Crystal  Symmetry  Case  Theory  Remark  Result
Be2ZnGeTe4  I-4, No. 82  beryllium vacancy (V(Be)) diffusion, path: the easiest  ML-r2SCAN+rVV10 on a learned potential's paths  -  migration energy 1.40 eV
CaMgS2  Pmmn, No. 59  fluorine-for-calcium substitution (F(Ca))  ML-r2SCAN+rVV10 with HSE06 band edges  further charges may be stable  ε(−/0) − Ev 1.02 eV
α-sodium disilicate  -  -  ML-r2SCAN, quasi-harmonic to first order  -  average linear CTE at room temperature (r2SCAN) 14.8 10⁻⁶/K
CoAl(110) on SiO2(110) (rutile structure)  -  -  ML-r2SCAN+rVV10  this method failed a lab check  W_sep 1.11 J/m^2
tungsten (110) (Pm-3n)/orthorhombic sodium magnesium fluoride (010) Schottky contact  -  -  ML-r2SCAN+rVV10 with HSE06 band edges  this method failed a lab check  n-type Schottky barrier 2.93 eV
PdBe in contact with a-HfO2, with 4.5 O/nm² at the interface  -  -  ML-DFT-r2SCAN  a learned potential made the glass  work of separation with slabs frozen at the interface geometry 4.10 J/m^2
non-crystalline Si0.69Al0.31O1.507N0.225  -  -  ML-DFT-HSE06  a learned potential made the glass  estimated bandgap with tail states 5.04 eV
Ba3WN4  C2/m, No. 12  -  ML-DFT-r2SCAN  without LO-TO splitting  ω_max(Γ) 922 cm⁻¹